# Properties predicted by machine learning (not simulated directly)

When ZnCr6O16 (P2/m) is calculated with ML-r²SCAN+U and HSE06, the electronic permittivity is 4.34.

When SeO₃ (No. 14) is calculated with ML-r²SCAN and r²SCAN+rVV10, the electronic permittivity is 3.27.

When SnNb2O6 (Cc) is calculated with ML-HSE06, the electronic permittivity is 5.52.

When Be₂B₂O₅ (No. 4) is calculated with ML-r2SCAN, the electronic permittivity by r2SCAN is 2.91.

When La2CdO4 (C2/m) is calculated with ML-HSE06, the electronic permittivity is 3.94.

When Sb₄SiSe₈ (No. 216) is calculated with ML-r2SCAN, the electronic permittivity by r2SCAN is 11.6.

We ran ML-HSE06 on CsCrF₃ (No. 140) and found that its electronic permittivity is 2.44.

We ran ML-r²SCAN+U and HSE06 on BiGaTeO₆ (No. 150) and found that its electronic permittivity is 4.45.

When K6P6Pd2Rh (P1) is calculated with ML-r2SCAN, the electronic permittivity is 8.2.

When HgBe₃S₄ (No. 121) is calculated with ML-r2SCAN, the electronic permittivity by r2SCAN is 5.78.

We ran ML-HSE06 on Mg3SO6 (R3) and found that its electronic permittivity is 2.90.

When CsIr (No. 221) is calculated with ML-HSE06, the electronic permittivity is 6.71.